Approximate values: calculated results with some random noise added.

Going by approximate r2SCAN, the migration barrier (along [0 0 1]) for Sb migration by the interstitial mechanism in Si3N4 (P63/m, β-phase, charge -1) should be 0.04 eV.
If you need the migration barrier (along [0 0 1]) for Al diffusing interstitially in polar orthorhombic HfO2 (+1 charge state), approximate HSE06 gives about 2.20 eV.
With the approximate HSE06 functional, the migration barrier (in all three dimensions) for Pd diffusing interstitially in InP (neutral) works out to about 0.53 eV.
With the approximate r2SCAN functional, the migration barrier (along [0 0 1]) for K diffusing interstitially in ordered ferroelectric Hf0.5Zr0.5O2 (+1 charge state) works out to about 1.65 eV.
We report the approximate HSE06 migration barrier (in all three dimensions) for Br migration by the interstitial mechanism in ZnO (P63mc, wurtzite, charge -1) as about 0.6 eV.
The approximate r2SCAN result for the migration barrier (in all three dimensions) of Ti diffusing interstitially in Si (+1 charge state, unpaired electrons: 3) is 1.7 eV.
Approximate HSE06 puts the migration barrier (in all three dimensions) for Fe diffusing interstitially in Si (+1 charge state, unpaired electrons: 3) (remark: The lowest form's or the saddle's largest moves, in the smaller cell and then in HSE06, add up to over 0.8 Å, so HSE06's value is less sure) at 0.58 eV.
Using approximate HSE06, we find that the migration barrier (along [0 0 1]) for He diffusing interstitially in β-Si3N4 (neutral) is 0.3 eV.
The approximate HSE06 data give the migration barrier (along [0 1 0]) for C diffusing interstitially in β-Ga2O3 (neutral) as about 1.67 eV.
The migration barrier (in all three dimensions) that approximate HSE06 assigns to Ga migration by the vacancy mechanism in InP (F-43m, zinc-blende, on In's site, paired with a vacancy of In, charge -3) is about 2.35 eV.
In approximate r2SCAN, the migration barrier (in all three dimensions) associated with Br diffusing interstitially in GaP (-1 charge state) (remark: The lowest form's or the saddle's largest moves, in the smaller cell and then in HSE06, add up to over 0.8 Å, so HSE06's value is less sure) is 1.49 eV.
